Rough figures, taken from calculations and perturbed at random

Task: estimate the approximate HSE06 result for a complex of a N atom occupying a C site and a Sn_C substitution in cubic diamond (C).
Answer: defect-pair binding energy for N_C(-1) + Sn_C(0) → N_C–Sn_C(-1) 2.02 eV

Q: What does approximate HSE06 give for a nearest-neighbor pair of a Si atom occupying a Hf site and substitutional Sc on the Hf sublattice in m-HfO2?
A: The position of the 0/-1 level above the VBM is 1.1 eV.

Q: What does approximate HSE06 give for a V_N vacancy paired with interstitial hydrogen in bulk hexagonal BN?
A: The fixed-charge binding energy (q = -1) is 2.17 eV.